Compound & Method & Interface energy per unit area [J m-2] \\
\hline
MoPt2Si3 on GaN(0001) & ML-r2SCAN & 1.1 \\
InGaAs2(001) covered by ScNi2Ga & ML-r2SCAN & 0.1 \\
diamond(001) covered by SnP3 & ML-r2SCAN & 3.6 \\
TiCu on Si(110), with segregated Te & ML-r2SCAN & 0.0 \\
CdTe(001) covered by TaCr2 & ML-r2SCAN & 1.2 \\
GaSb(110) covered by Tm & ML-r2SCAN & -2.5 \\
GaSb(110) covered by RhSi & ML-r2SCAN & 0.9 \\
GaN(000-1) covered by PdGa & ML-r2SCAN & 1.6 \\
PtGe2 on AlAs(001) & ML-r2SCAN & 0.7 \\
CdS(000-1) covered by Zr6FeAl2 & ML-r2SCAN & -1.3 \\
6H-SiC(000-1) covered by ZrPd3 & ML-r2SCAN & 1.5 \\
InAs(110) covered by HfPd3 & ML-r2SCAN & 1.0 \\